Task: estimate the ML-r²SCAN result for AuAs3O9 (space group P-1, #2).
Answer: predicted derivative of the band gap with respect to ln V -2.36 eV

Q: What does ML-HSE06 give for C22H16CuN10O6 (space group P-1, #2)?
A: The predicted fundamental gap including spin–orbit effects is 3.40 eV.